# Output of a DFT surrogate for real and hypothetical materials (not first-principles results)

Calculations on cubic ErCu₂Cd in #225 with ML-r2SCAN yield a resistivity ρ at 300 K of 15.1 μΩ·cm.